Estimates, from a fitted model

# ML-estimated shear modulus G [gigapascals]; ML-estimated Debye θ [kelvins]; ML-estimated incompressibility [GPa]
Fe3In2Ge3O12: 63 477 160
LiCaF3: 44.1 548 75
TlAsH2O3: 9.0 192 20.0
Zn5Fe2F14: 37.3 417 104
Ni4Sb9.35Sn2.65: 40.2 238 81
Cu2SiO4: 54 479 96
Fe3O: 45.0 329 146
Bi0.36Sb1.64Te3: 19.3 166 38.9
InK3CsF7: 15.9 260 32.0
GaNa3F6: 25.7 412 47.9
TlMg2: 12.7 185 40.8
Fe0.84Co0.16: 77 445 160
CeMoCo: 30.8 211 113
RbBaF3: 17.4 245 38.0
HfTiIn0.94Ag0.06N: 86 367 164
PdNi2 (P63/mmc): 67 366 183
HfBr2 (Fd-3m): 21.5 190 36.8
WHfS4: 30.5 227 48.9
Ti3Al0.35As0.75C1.8: 124 674 172
Sn2Ga2La4O13: 72 447 165
GeO: 32.5 380 39.6
TiRuFe: 77 413 220
Pd3Sn4: 35.8 234 103
Zr0.33Ta0.67Rh2: 99 326 235
Tl0.024Al0.776Co6.32W0.88: 99 445 208
Os0.54Pt0.46: 176 365 337
Mn2.78Au0.0825Al0.0275O4: 55 478 160
Dy2Mg3Si3O12: 75 593 137
RuAlF6: 38.0 413 32.7
NiZnY: 33.5 287 85
NbSbW2O8: 58 360 95
Nb2Te5: 25.1 189 41.0